A fitted model's guesses for known or invented materials (not simulated directly)

amorphous Ni62Zr38 | ML-r²SCAN (remark: a learned potential made the glass; the modulus is about 15% above a fully relaxed glass's) | Young's modulus 100 GPa
a-Ge<sub>11</sub>Si<sub>41</sub>Te<sub>48</sub> | ML-r2SCAN+rVV10 (remark: a learned potential made the glass) | Young's modulus 30.1 GPa
a-Ge<sub>32</sub>Sb<sub>22</sub>Se<sub>46</sub> | ML-r2SCAN+rVV10 (remark: a learned potential made the glass) | Young's modulus 27.3 GPa
a-Al<sub>2</sub>O<sub>3</sub>-Ta<sub>2</sub>O<sub>5</sub>-Y<sub>2</sub>O<sub>3</sub> (26 mol% Ta<sub>2</sub>O<sub>5</sub> and 21 mol% Y<sub>2</sub>O<sub>3</sub>, balance Al<sub>2</sub>O<sub>3</sub>) | ML-r2SCAN+rVV10 (remark: a learned potential made the glass) | Young's modulus 124 GPa
a-SnO<sub>2</sub>-MgO-ZnO-In<sub>2</sub>O<sub>3</sub> (24 mol% MgO, 23 mol% ZnO and 9.3 mol% In<sub>2</sub>O<sub>3</sub>, balance SnO<sub>2</sub>) | ML-r2SCAN+rVV10 (remark: a learned potential made the glass) | Young's modulus 120 GPa
a-In<sub>0.41</sub>Zn<sub>0.42</sub>Sn<sub>0.17</sub>O<sub>1.375</sub> | ML-r2SCAN+rVV10 (remark: a learned potential made the glass) | Young's modulus 107 GPa
a-Zn<sub>0.95</sub>Li<sub>0.05</sub>O<sub>0.975</sub> | ML-r2SCAN+rVV10 (remark: a learned potential made the glass) | Young's modulus 85 GPa
a-H<sub>5</sub>N<sub>8</sub>O<sub>5</sub>Si<sub>82</sub> (ρ = 2.529 g/cm³) | ML-r2SCAN+rVV10 (remark: a learned potential made the glass) | Young's modulus 126 GPa
a-Ge<sub>33</sub>Se<sub>40</sub>Te<sub>27</sub> | ML-r2SCAN+rVV10 (remark: a learned potential made the glass) | Young's modulus 18.9 GPa
a-MgO-WO<sub>3</sub>-SiO<sub>2</sub> (33 mol% WO<sub>3</sub> and 32 mol% SiO<sub>2</sub>, balance MgO) | ML-r2SCAN+rVV10 (remark: a learned potential made the glass) | Young's modulus 60 GPa
amorphous Fe49Si20B31 | ML-r²SCAN (remark: a learned potential made the glass; the modulus is about 15% above a fully relaxed glass's) | Young's modulus 207 GPa
a-In<sub>0.78</sub>Nb<sub>0.13</sub>Ge<sub>0.09</sub>O<sub>1.675</sub> | ML-r2SCAN+rVV10 (remark: a learned potential made the glass) | Young's modulus 101 GPa
amorphous Nb40Zr33La27 oxynitride with 42% N | ML-r2SCAN+rVV10 (remark: a learned potential made the glass) | Young's modulus 114 GPa
amorphous Al<sub>2</sub>O<sub>3</sub>/SiO<sub>2</sub>-doped WO<sub>3</sub> (14.3 mol% Al<sub>2</sub>O<sub>3</sub> and 10.3 mol% SiO<sub>2</sub>) | ML-r2SCAN+rVV10 (remark: a learned potential made the glass) | Young's modulus 42.2 GPa
a-P<sub>0.51</sub>Si<sub>0.26</sub>Zr<sub>0.23</sub>O<sub>x</sub>N<sub>y</sub> (N/(N+O) = 0.07) | ML-r2SCAN+rVV10 (remark: a learned potential made the glass) | Young's modulus 70 GPa
a-Si<sub>0.75</sub>Ca<sub>0.25</sub>O<sub>x</sub>N<sub>y</sub> (N/(N+O) = 0.64) | ML-r2SCAN+rVV10 (remark: a learned potential made the glass) | Young's modulus 143 GPa
a-Si<sub>0.62</sub>Al<sub>0.38</sub>O<sub>x</sub>N<sub>y</sub> (N/(N+O) = 0.38) | ML-r2SCAN+rVV10 (remark: a learned potential made the glass) | Young's modulus 157 GPa
a-Al<sub>2</sub>O<sub>3</sub>-SiO<sub>2</sub>-La<sub>2</sub>O<sub>3</sub> (30 mol% Al<sub>2</sub>O<sub>3</sub> and 12.9 mol% La<sub>2</sub>O<sub>3</sub>, balance SiO<sub>2</sub>) | ML-r2SCAN+rVV10 (remark: a learned potential made the glass) | Young's modulus 88 GPa
amorphous Ge27Sb11S44Te18 | ML-r2SCAN+rVV10 (remark: a learned potential made the glass) | Young's modulus 20.6 GPa
a-Cr<sub>20</sub>P<sub>35</sub>Si<sub>37</sub>Zr<sub>8</sub> | ML-r²SCAN (remark: a learned potential made the glass; the modulus is about 15% above a fully relaxed glass's) | Young's modulus 116 GPa
a-Si<sub>0.32</sub>Ti<sub>0.3</sub>Lu<sub>0.28</sub>B<sub>0.1</sub>O<sub>x</sub>N<sub>y</sub> (N/(N+O) = 0.44) | ML-r2SCAN+rVV10 (remark: a learned potential made the glass) | Young's modulus 126 GPa
amorphous Ti92Zr8 oxide | ML-r2SCAN+rVV10 (remark: a learned potential made the glass) | Young's modulus 126 GPa
a-Nb<sub>2</sub>O<sub>5</sub>-GeO<sub>2</sub> (43.9 mol% Nb<sub>2</sub>O<sub>5</sub>, balance GeO<sub>2</sub>) | ML-r2SCAN+rVV10 (remark: a learned potential made the glass) | Young's modulus 57 GPa
amorphous Si78Al12Pd10 oxide | ML-r2SCAN+rVV10 (remark: a learned potential made the glass) | Young's modulus 68 GPa
amorphous Hf64Mo27Al9 oxide | ML-r2SCAN+rVV10 (remark: a learned potential made the glass) | Young's modulus 110 GPa
a-SnO<sub>2</sub>-In<sub>2</sub>O<sub>3</sub>-SiO<sub>2</sub>-Ga<sub>2</sub>O<sub>3</sub> (24.5 mol% In<sub>2</sub>O<sub>3</sub>, 10.3 mol% SiO<sub>2</sub> and 4.5 mol% Ga<sub>2</sub>O<sub>3</sub>, balance SnO<sub>2</sub>) | ML-r2SCAN+rVV10 (remark: a learned potential made the glass) | Young's modulus 114 GPa
a-C<sub>77</sub>Ge<sub>19</sub>Ta<sub>4</sub> (ρ = 2.321 g/cm³) | ML-r2SCAN+rVV10 (remark: a learned potential made the glass) | Young's modulus 200 GPa
a-Ag<sub>18</sub>Sb<sub>47</sub>Se<sub>20</sub>Te<sub>15</sub> | ML-r2SCAN+rVV10 (remark: a learned potential made the glass) | Young's modulus 30.9 GPa
Co<sub>30</sub>Fe<sub>51</sub>Ti<sub>19</sub> amorphous alloy | ML-r²SCAN (remark: a learned potential made the glass; the modulus is about 15% above a fully relaxed glass's) | Young's modulus 143 GPa
amorphous C82Zr18 at 2.791 g/cm³ | ML-r2SCAN+rVV10 (remark: a learned potential made the glass) | Young's modulus 367 GPa
Fe<sub>66</sub>Ni<sub>19</sub>P<sub>15</sub> amorphous alloy | ML-r²SCAN (remark: a learned potential made the glass; the modulus is about 15% above a fully relaxed glass's) | Young's modulus 140 GPa
a-C<sub>14</sub>H<sub>14</sub>N<sub>32</sub>Y<sub>40</sub> (ρ = 2.928 g/cm³) | ML-r2SCAN+rVV10 (remark: a learned potential made the glass) | Young's modulus 174 GPa